# ML estimates

Task: estimate the ML-HSE06 + SOC result for the ZnSe/ZnₓMg₁₋ₓSe (x = 0.1875) heterojunction on In₀.₉₃₇₅Ga₀.₀₆₂₅P(110) (remark: this method failed a lab check).
Answer: hole barrier from the first layer into the second 0.77 eV

Task: estimate the ML-HSE06 + SOC result for the In₀.₁₈₇₅Al₀.₈₁₂₅As₀.₈₁₂₅P₀.₁₈₇₅/Ge heterojunction on Ge(001) (remark: this method failed a lab check).
Answer: hole barrier from the first layer into the second -1.10 eV

Task: estimate the ML-HSE06 + SOC result for In0.8125Ga0.1875As0.875Sb0.125/In0.6875Ga0.3125As0.4375Sb0.5625 on InAs(001) (remark: this method failed a lab check).
Answer: hole barrier from the first layer into the second -0.34 eV

Q: What does ML-HSE06 + SOC give for the InₓGa₁₋ₓAs (x = 0.5)/InₓGa₁₋ₓAs (x = 0.375) heterojunction on AlAs₀.₆₈₇₅Sb₀.₃₁₂₅(001) (remark: this method failed a lab check)?
A: The hole barrier from the first layer into the second is 0.01 eV.

Q: What does ML-HSE06 + SOC give for the InP₁₋ₓSbₓ (x = 0.9375)/HgₓZn₁₋ₓTe (x = 0.625) heterojunction on Cd₀.₃₇₅Mg₀.₆₂₅Te(110) (remark: this method failed a lab check)?
A: The hole barrier from the first layer into the second is 0.34 eV.

Q: What does ML-HSE06 + SOC give for InAs/In0.125Al0.5Ga0.375As0.25Sb0.75 on InP(001) (remark: this method failed a lab check)?
A: The hole barrier from the first layer into the second is -0.36 eV.

Task: estimate the ML-HSE06 + SOC result for the In₀.₂₅Al₀.₁₈₇₅Ga₀.₅₆₂₅P/AlₓGa₁₋ₓAs (x = 0.25) heterojunction on Al₀.₆₈₇₅Ga₀.₃₁₂₅P₀.₆₂₅Sb₀.₃₇₅(110) (remark: this method failed a lab check).
Answer: hole barrier from the first layer into the second -0.34 eV

Task: estimate the ML-HSE06 + SOC result for the GaAs₁₋ₓSbₓ (x = 0.4375)/In₀.₅₆₂₅Al₀.₁₂₅Ga₀.₃₁₂₅As₀.₈₇₅Sb₀.₁₂₅ heterojunction on InP(001) (remark: this method failed a lab check).
Answer: hole barrier from the first layer into the second 0.23 eV

Task: estimate the ML-HSE06 + SOC result for Al0.375Ga0.625As/Al0.875Ga0.125As0.625Sb0.375 on Ge(110) (remark: this method failed a lab check).
Answer: hole barrier from the first layer into the second -0.41 eV

Q: What does ML-HSE06 + SOC give for the In₀.₄₃₇₅Ga₀.₅₆₂₅As₀.₄₃₇₅Sb₀.₅₆₂₅/AlₓGa₁₋ₓSb (x = 0.4375) heterojunction on Al₀.₉₃₇₅Ga₀.₀₆₂₅Sb(001) (remark: this method failed a lab check)?
A: The hole barrier from the first layer into the second is 0.04 eV.

Q: What does ML-HSE06 + SOC give for the InₓAl₁₋ₓAs (x = 0.6875)/In₀.₅Ga₀.₅As₀.₉₃₇₅P₀.₀₆₂₅ heterojunction on In₀.₃₇₅Al₀.₆₂₅As(001) (remark: this method failed a lab check)?
A: The hole barrier from the first layer into the second is -0.06 eV.

Task: estimate the ML-HSE06 + SOC result for In0.625Al0.375As/In0.875Al0.0625Ga0.0625As on InP(001) (remark: this method failed a lab check).
Answer: hole barrier from the first layer into the second -0.24 eV

Task: estimate the ML-HSE06 + SOC result for In0.625Al0.375As0.3125P0.6875/GaAs0.625P0.375 on GaAs(001) (remark: this method failed a lab check).
Answer: hole barrier from the first layer into the second -0.27 eV

Q: What does ML-HSE06 + SOC give for the MgS₁₋ₓTeₓ (x = 0.125)/In₀.₆₈₇₅Al₀.₃₁₂₅As₀.₅₆₂₅P₀.₄₃₇₅ heterojunction on InP(110) (remark: this method failed a lab check)?
A: The hole barrier from the first layer into the second is -1.22 eV.

Task: estimate the ML-HSE06 + SOC result for In0.0625Ga0.9375Sb/Hg0.3125Mg0.6875S0.125Te0.875 on InAs0.6875Sb0.3125(001) (remark: this method failed a lab check).
Answer: hole barrier from the first layer into the second 1.01 eV

Task: estimate the ML-HSE06 + SOC result for In0.3125Ga0.6875As0.375Sb0.625/Al0.6875Ga0.3125Sb on InAs0.75P0.25(001) (remark: this method failed a lab check).
Answer: hole barrier from the first layer into the second 0.10 eV